Surrogate-model predictions

[surrogate r2SCAN+rVV10] cubic LuMg (100)/hexagonal Dy (101̄1) junction: work of separation = 2.1 J/m²
[surrogate r2SCAN+rVV10] F-43m CdSe(100) on P4/nmm LaOBr(001): work of separation = 0.41 J/m²
[surrogate r2SCAN+rVV10] L12 ScRh₃ (111)/trigonal SrMg₂Bi₂ (101̄1) junction (remark: this method failed a lab check: work of separation): work of separation = 1.77 J/m²
[surrogate r2SCAN+rVV10] cubic AuZn (111)/orthorhombic InS (010) junction (remark: this method failed a lab check: work of separation): work of separation = 1.14 J/m²
[surrogate r2SCAN+rVV10] hexagonal FeSn (0001)/L12 ScRh₃ (111) junction: work of separation = 4.17 J/m²
[surrogate r2SCAN+rVV10] tetragonal NbTe₄ (100)/delafossite PtCoO₂ (112̄0) junction: work of separation = 1.19 J/m²
[surrogate r2SCAN+rVV10] Pm-3m NbRh3(111) on P6/mmm TaB2(10-12): work of separation = 4.27 J/m²
[surrogate r2SCAN+rVV10] monoclinic Co₂Al₉ (001)/α-Mg₃Sb₂ (101̄1) junction (remark: this method failed a lab check: work of separation): work of separation = 1.16 J/m²
[surrogate r2SCAN+rVV10] rhombohedral SbI₃ (011̄2)/wurtzite CuI (0001)B junction: work of separation = 0.19 J/m²
[surrogate r2SCAN+rVV10] A15 Nb₃Te (111)/M'-GdTaO₄ (001) junction (remark: this method failed a lab check: work of separation): work of separation = 1.88 J/m²
[surrogate r2SCAN+rVV10] cubic SrTl (111)/orthorhombic LaInO₃ (110) junction (remark: this method failed a lab check: work of separation): work of separation = 1.85 J/m²
[surrogate r2SCAN+rVV10] fluorite-type PtIn₂ (110)/WC-type ZrTe (101̄1) junction: work of separation = 1.93 J/m²
[surrogate r2SCAN+rVV10] Fm-3m CdF2(110) on I41/a BaWO4(001): work of separation = 0.79 J/m²
[surrogate r2SCAN+rVV10] hexagonal TiSe (101̄0)/monoclinic Nb₂Se₃ (101̄) junction: work of separation = 0.4 J/m²
[surrogate r2SCAN+rVV10] film of Pd (001) on Ga-ended Ti₂GaC (0001) (remark: this method has passed no lab check, and failed one on pairs that react): work of separation = 4.58 J/m²
[surrogate r2SCAN+rVV10] tetragonal WB (001)/cubic CoSi₂ (111) junction: work of separation = 3.51 J/m²